Machine-learning estimates, not calculations

Compound; Method; Work of separation (WoS) [J/m2]
Nb2AlC(0001) [P63/mmc]/ZrB12(111) [Fm-3m] junction; estimated r2SCAN+rVV10; 8.13
MoB2(10-14) [R-3m]/SrPd5(0001) [P6/mmm] junction; estimated r2SCAN+rVV10; 3.66
Mo3Si(110) [Pm-3n]/CrO2(100) [P42/mnm] junction; estimated r2SCAN+rVV10; 3.13
NbTe4(100) [P4/mcc]/PtCoO2(11-20) [R-3m] junction; estimated r2SCAN+rVV10; 1.19